Estimates for ideal, clean interfaces

Formula & Functional & Remark & Work of separation [J/m²] \\
\hline
Fm-3m Rh(110) on I41/amd CaCrO4(100) & ML-r2SCAN+rVV10 & this method failed a lab check: work of separation & 1.28 \\
Pm-3m MgPd(110) on Pm-3m LuMg(100) & ML-r2SCAN+rVV10 & - & 2.65 \\